formula, symmetry, case, method, remark, result
MoSSe monolayer (Se side down) contacted by Rh(111), -, -, ML-r2SCAN+rVV10, -, unrelaxed work of separation 1.4 J/m²
Li2Ta5Os3Ir3Ge2Sn3, "C2, No. 5", (100) facet, ML-r²SCAN, -, surface energy 2.3 J/m²
GeS monolayer contacted by As(01-12), -, -, ML-r2SCAN+rVV10 with HSE06 band edges, this method failed a lab check, electron barrier 1.3 eV
Fe3Ni4Ru3Au2, Fmmm, -, ML-r²SCAN, -, shear modulus 79 GPa
CoTa2O3, "Cmcm, No. 63", (010) facet, ML-r²SCAN, -, surface energy 1.0 J/m²
MoS2, "R3m, No. 160", Cl_{S} center, ML-HSE06, further charges may be stable, transition level above valence band (+1/0) 1.0 eV
"VPd2 contact to Si(110), with interfacial Pt", -, -, ML-r2SCAN with HSE06 band edges, this method failed a lab check, electron barrier 0.7 eV
LuTi/a-HfO2 interface, -, -, ML-r²SCAN, a learned potential made the glass; this method failed a lab check, effective work function 3.3 eV
Hg0.6875Zn0.1875Cd0.125Te/Hg0.0625Mg0.9375Te on CdTe(001), -, -, ML-HSE06 + spin-orbit coupling, this method failed a lab check, hole barrier from the first layer into the second 0.9 eV
amorphous In61Zn15Ga14La10 oxide, -, -, ML-r²SCAN, a learned potential made the glass, static dielectric constant 16
MgY2Po4, "Pnma, No. 62", V_{Mg} center, ML-HSE06, further charges may be stable, transition level above valence band (0/-1) 0.1 eV
glassy Hf0.74Lu0.26O1.87, -, -, ML-r²SCAN, a learned potential made the glass, static dielectric constant 18
Cu16In3Zr15Y2, "P63/mcm, No. 193", -, "ML-r2SCAN+rVV10, quasi-harmonic to first order", -, mean linear thermal expansion at 300 K by r2SCAN 10 10⁻⁶/K
Sc2In, P63/mmc, (11-20) surface, ML-r²SCAN, -, work function 3.8 eV
In2AsP with an a-Ge0.9Ga0.1O1.95 overlayer, -, -, ML-r2SCAN with hybrid band edges, a learned potential made the glass; this method failed a lab check, electron barrier 1.8 eV
"glassy silicon magnesium oxynitride (Mg/(Si+Mg) = 0.03, N/(N+O) = 0.73)", -, -, ML-r2SCAN with HSE06's shift, a learned potential made the glass; this method failed a lab check, predicted Tauc gap 4.8 eV